Estimated by a model fitted to DFT

When trigonal Ti3O(0001) deposited on cubic InTe(111) is calculated with ML-predicted r2SCAN+rVV10, the work of interfacial separation is 2.56 J m-2.
When cubic Nb3Te(100) deposited on orthorhombic GdScO3(100) is calculated with ML-predicted r2SCAN+rVV10 (remark: this method failed a lab check: work of separation), the work of interfacial separation is 1.89 J m-2.
We ran ML-predicted r2SCAN+rVV10 on TaN(10-11) (P-62m) deposited on tetragonal Hf5Te4(110) and found that its work of interfacial separation is 1.66 J m-2.
When cubic PdSb2(110) deposited on cubic TbHg(110) is calculated with ML-predicted r2SCAN+rVV10, the work of interfacial separation is 2.3 J m-2.
When tetragonal MnIr(112) deposited on tetragonal SmSF(001) is calculated with ML-predicted r2SCAN+rVV10 (remark: this method failed a lab check: work of separation), the work of interfacial separation is 1.76 J m-2.
We ran ML-predicted r2SCAN+rVV10 on cubic ZrMo2(110) deposited on cubic LuIr2(110) and found that its work of interfacial separation is 6.2 J m-2.
We ran ML-predicted r2SCAN+rVV10 on orthorhombic InPO4(010) deposited on orthorhombic Ca2SiO4(100) and found that its work of interfacial separation is 0.84 J m-2.
When hexagonal Be(10-11) deposited on cubic YbIn(110) is calculated with ML-predicted r2SCAN+rVV10, the work of interfacial separation is 2.23 J m-2.
When tetragonal TaRu(111) deposited on cubic Au(110) is calculated with ML-predicted r2SCAN+rVV10, the work of interfacial separation is 4.04 J m-2.
When hexagonal WSe2(0001) deposited on monoclinic NdS2(100) is calculated with ML-predicted r2SCAN+rVV10, the work of interfacial separation is 0.37 J m-2.
We ran ML-predicted r2SCAN+rVV10 on Fm-3m LiCl(100) on Fm-3m LaN(100) and found that its work of interfacial separation is 0.79 J m-2.
We ran ML-predicted r2SCAN+rVV10 on hexagonal ThNi2(0001) deposited on hexagonal TiSe(10-10) and found that its work of interfacial separation is 2.58 J m-2.
When cubic MgAg(100) deposited on tetragonal GeO2(100) is calculated with ML-predicted r2SCAN+rVV10 (remark: this method failed a lab check: work of separation), the work of interfacial separation is 2.12 J m-2.
We ran ML-predicted r2SCAN+rVV10 on cubic ScNi2(110) deposited on cubic Na2Se(110) (remark: this method failed a lab check: work of separation) and found that its work of interfacial separation is 1.36 J m-2.
When rhombohedral As(0001) deposited on cubic Na2O(111) is calculated with ML-predicted r2SCAN+rVV10 (remark: this method failed a lab check: work of separation), the work of interfacial separation is 0.41 J m-2.
We ran ML-predicted r2SCAN+rVV10 on cubic LuMg(100) deposited on orthorhombic YF3(010) (remark: this method failed a lab check: work of separation) and found that its work of interfacial separation is 1.02 J m-2.
We ran ML-predicted r2SCAN+rVV10 on the scheelite-type HfGeO4(001)–Al(001) interface (remark: this method failed a lab check: a work of adhesion's change between two substrates) and found that its work of separation (WoS) is 1.53 J m-2.
We ran ML-predicted r2SCAN+rVV10 on orthorhombic HfGe2(010) deposited on cubic YZn(110) and found that its work of interfacial separation is 2.76 J m-2.
We ran ML-predicted r2SCAN+rVV10 on P42/mnm GeO2(100) on Cmcm InBr(010) and found that its work of interfacial separation is 0.35 J m-2.
When P21/m MoTe2(001) on Imma BaAg2(121) is calculated with ML-predicted r2SCAN+rVV10, the work of interfacial separation is 0.97 J m-2.
We ran ML-predicted r2SCAN+rVV10 on cubic PrMg(111) deposited on cubic PbTiO3(100) (remark: this method failed a lab check: work of separation) and found that its work of interfacial separation is 2.52 J m-2.
When Pnnm PtGe2(110) on Fm-3m Ag(100) is calculated with ML-predicted r2SCAN+rVV10, the work of interfacial separation is 1.57 J m-2.
When cubic NbN(100) deposited on cubic Mg2Ge(110) is calculated with ML-predicted r2SCAN+rVV10 (remark: this method failed a lab check: work of separation), the work of interfacial separation is 1.46 J m-2.
We ran ML-predicted r2SCAN+rVV10 on hexagonal YCu5(10-10) deposited on cubic ZrIr3(100) and found that its work of interfacial separation is 4.6 J m-2.